Na2ZrUO6 (P21/m), neutral O vacancy, O-rich; ML-hybrid DFT (HSE06); energy of formation 3.96 eV
Tb₂W₂S₃ (C2/m, monoclinic), neutral sulfur-site vacancy, in the sulfur-rich limit; ML-DFT (r2SCAN); energy of formation 4.17 eV
MoPd₃ (P6₃/mmc, hexagonal), neutral palladium-site vacancy, in the palladium-rich limit; ML-DFT (r2SCAN); energy of formation 1.66 eV
Ho₂GaSiS₄ (P-3m1, trigonal), neutral sulfur-site vacancy, in the sulfur-rich limit; ML-hybrid DFT (HSE06); energy of formation 3.80 eV
TcAg2Zn (Fm-3m), neutral Tc vacancy, Tc-rich; ML-DFT (r2SCAN); energy of formation 0.07 eV
Ga2GeTe4 (Pnma), neutral Te vacancy, Te-rich; ML-r2SCAN+rVV10; energy of formation 1.69 eV
Ge₁₅MoO₆N₁₈ (R3, rhombohedral), neutral nitrogen-site vacancy, in the nitrogen-rich limit; ML-DFT (r2SCAN); energy of formation 1.88 eV
Fe₃Pt (Pm-3m, cubic), neutral platinum-site vacancy, in the platinum-rich limit; ML-DFT (r2SCAN); energy of formation 3.02 eV
Zr₃TaC₄ (R-3m, rhombohedral), neutral carbon-site vacancy, in the carbon-rich limit; ML-DFT (r2SCAN); energy of formation 0.74 eV
Ca₃MgAg₈ (R3m, rhombohedral), neutral silver-site vacancy, in the silver-rich limit; ML-DFT (r2SCAN); energy of formation 0.79 eV
Zn₃Ti₂O₇ (I4/mmm, tetragonal), neutral titanium-site vacancy, in the titanium-rich limit; ML-DFT (r2SCAN); energy of formation 13.44 eV
TmGeSe₃ (R-3, rhombohedral), neutral selenium-site vacancy, in the selenium-rich limit; ML-HSE06+D3; energy of formation 2.40 eV
Y9Co4Pd3 (P4/mmm), neutral Y vacancy, Y-rich; ML-DFT (r2SCAN); energy of formation 1.79 eV
NaErGe₂O₆ (Pmn2₁, orthorhombic), neutral oxygen-site vacancy, in the oxygen-rich limit; ML-DFT (r2SCAN); energy of formation 4.66 eV
Sr2Pd3In4 (Pnma), neutral Sr vacancy, Sr-rich; ML-DFT (r2SCAN); energy of formation 2.60 eV
Ca₂Pd(PO₄)₂ (C2/m, monoclinic), neutral oxygen-site vacancy, in the oxygen-rich limit; ML-DFT (r2SCAN); energy of formation 3.75 eV